# ML estimates for possibly hypothetical materials (not first-principles results)

Calculations on Ga<sub>7</sub>AsN<sub>8</sub> (No. 36) with ML-r2SCAN meta-GGA yield an electronic permittivity by r2SCAN of 5.9.
Calculations on a Tm dopant on a Sr site in Sr<sub>3</sub>Ga<sub>2</sub>As<sub>4</sub> (No. 15) with ML-r2SCAN+rVV10 with HSE06 band edges (remark: further charges may be stable; 4f levels left out) yield a transition level above valence band (+1/0) of 1.3 eV.
Calculations on 1L-MoS<sub>2</sub>/NbSe<sub>2</sub> with ML-r2SCAN+rVV10 with HSE06 band edges (remark: this method failed a lab check) yield an electron barrier of 1.4 eV.
With ML-r2SCAN+U, we obtain for Rb<sub>2</sub>CrFe<sub>4</sub>NiO<sub>12</sub> (No. 6) a shear modulus of 32 GPa.
Calculations on a Cd vacancy in AgCuCdSiF<sub>4</sub> (No. 82) (in the growth that favours it most) with ML-r2SCAN+rVV10 with HSE06 band edges (remark: further charges may be stable) yield a formation energy with Fermi level in mid gap of 0.5 eV.
With ML-r2SCAN with HSE06 band edges, we obtain for antisite As on the Ge sublattice in chalcopyrite MgGeAs<sub>2</sub> (remark: further charges may be stable) a transition level above valence band (+1/0) of 1.1 eV.
Calculations on P6<sub>3</sub>/mmc Pm(0001) deposited on P-3m1 MgCl<sub>2</sub>(0001) with ML-r2SCAN+rVV10 with HSE06 band edges (remark: this method failed a lab check; 4f levels left out) yield an electron barrier of 0.7 eV.
With ML-DD-RSH-CAM, we obtain for a Li dopant on a Zn site in Zn<sub>2</sub>AlO<sub>2</sub>N (No. 36) (remark: further charges may be stable) a transition level above valence band (0/-1) of 2.3 eV.
Calculations on ZrTi<sub>2</sub>Sb (No. 131) with ML-r2SCAN meta-GGA yield a shear modulus of 42 GPa.
With ML-DD-r2SCANH with spin-orbit coupling, we obtain for Ca2MgMoO6 (P21/c) a predicted band gap of 4.7 eV.
With ML-r2SCAN+rVV10, we obtain for the AgScSnSe<sub>4</sub> (101) surface (No. 74) a work function of 5.3 eV.
With ML-r2SCAN+D3, we obtain for amorphous Ge<sub>85</sub>Si<sub>15</sub> (remark: a learned potential made the glass) a formation energy of -0.2 eV/atom.
Calculations on In0.625Ga0.375As0.5P0.5/In0.9375Ga0.0625P on InP(001) with ML-HSE06+SOC (remark: this method failed a lab check) yield an electron barrier from the first layer into the second of 0.1 eV.
Calculations on Pnnm FeSe2(010) on R-3m CdCl2(0001), fit 2 with ML-r2SCAN+rVV10 (remark: this method failed a lab check) yield a work of separation of 0.2 J/m².
Calculations on Cu at infinite dilution in Ru (No. 194) with ML-r2SCAN meta-GGA yield a heat of solution from its element of 0.9 eV.
Calculations on amorphous Ge<sub>25</sub>Sb<sub>5</sub>Te<sub>70</sub> with ML-r2SCAN with HSE06's shift (remark: a learned potential made the glass; this method failed a lab check) yield a predicted Tauc gap of 0.5 eV.
With an ML model of a learned potential, we obtain for amorphous Al<sub>0.4</sub>Si<sub>0.4</sub>Sc<sub>0.2</sub>O<sub>0.959</sub>N<sub>0.494</sub> a density of 3.0 g/cm³.
With ML-r2SCAN+rVV10, we obtain for the B-terminated CuAl2-structured Ta<sub>2</sub>B(001)–Rh(111) interface (remark: this method failed a lab check) a work of separation of 5.4 J/m².
Calculations on the Hf<sub>2</sub>GaC (10-10) surface (No. 194) with ML-r2SCAN+rVV10 yield a work function of 3.8 eV.
Calculations on the In<sub>x</sub>Ga<sub>1−x</sub>As (x = 0.375)/ZnSe heterojunction, coherently strained to (001)-oriented GaAs with ML-HSE06+SOC (remark: this method failed a lab check) yield a hole barrier from the first layer into the second of 1.1 eV.
Calculations on amorphous (Al<sub>2</sub>O<sub>3</sub>)<sub>0.336</sub>(ZrO<sub>2</sub>)<sub>0.322</sub>(HfO<sub>2</sub>)<sub>0.28</sub>(Ta<sub>2</sub>O<sub>5</sub>)<sub>0.063</sub> with ML-r2SCAN with HSE06's shift (remark: a learned potential made the glass; this method failed a lab check) yield a predicted Tauc gap of 5.2 eV.
Calculations on Fm-3m KBr(110)/R-3m Cs<sub>2</sub>O(0001) with ML-r2SCAN+rVV10 with HSE06 band edges yield a valence offset (film less substrate) of -4.5 eV.
Calculations on a film of a-BeZrO<sub>3</sub> on SiGe<sub>3</sub> with ML-r2SCAN with hybrid band edges (remark: a learned potential made the glass; this method failed a lab check) yield an electron barrier of 2.3 eV.
Calculations on Sr at infinite dilution in Sn (No. 225) with ML-r2SCAN meta-GGA yield a heat of solution from its element of -1.1 eV.